These calculated values have been blurred a little, so none is exact

hexagonal La2O3, Hf_La substitutional defect immediately neighbouring Al at a site normally held by La / approximate HSE06 / binding energy associated with Al_La(0) + Hf_La(+1) → Al_La–Hf_La(+1) 0.23 eV
Y2O3, diffusing La interstitials in charge state +3, bixbyite / approximate r2SCAN / kinetic barrier to long-range diffusion (in all three dimensions) 1.92 eV